Crystal; Symmetry; Functional; Remark; Result
Rb4CaMgCd2F12; P-1; ML-HSE06; -; ε_inf 2.11
Rh(111)/Ta-ended Ta2N(10−11); -; ML-r²SCAN+rVV10; this method failed a lab check; W_sep 5.71 J m-2